| compound | symmetry | system | method | remark | result |
|---|---|---|---|---|---|
| tetragonal Zr$_{3}$Te$_{2}$ | I4/mmm | (001)-oriented surface | ML-r²SCAN | - | WF 4.12 eV |
| a-Se$_{0.77}$As$_{0.17}$Ge$_{0.06}$ | - | - | ML-r²SCAN with HSE06's shift | a learned potential made the glass; this method failed a lab check | estimated Tauc band gap 1.57 eV |
| monoclinic CaScF$_{5}$ | C2/c | F monovacancy | ML-HSE | further charges may be stable | (1+/0) thermodynamic transition level above the valence band edge 7.52 eV |
| melt-quenched amorphous Si$_{0.723}$C$_{0.277}$:H (6 at.% H, ρ = 2.420 g/cm³) | - | - | ML-r²SCAN+rVV10 | a learned potential made the glass | energy of formation from the elements 0.23 eV per atom |
| La5Te7 | C2/m | - | ML-r²SCAN+rVV10 | - | bulk elastic modulus 47.7 GPa |
| orthorhombic CrAl$_{2}$ | Cmcm | - | ML-GGA-PBEsol | - | electron-phonon resistivity at 300 K 43.8 uOhm cm |
| triclinic C$_{8}$H$_{7}$AsF$_{4}$O$_{2}$Si | P$\bar{1}$ | - | ML-r²SCAN+rVV10 | - | hole effective mass m$_{h}$* 6.7 m0 |
| hexagonal AlN (11$\bar{2}$0)/Ruddlesden-Popper Ba$_{2}$ZrS$_{4}$ (001) junction | - | - | ML-r²SCAN+rVV10 with HSE06 band edges | - | VBO (film relative to the substrate) -0.50 eV |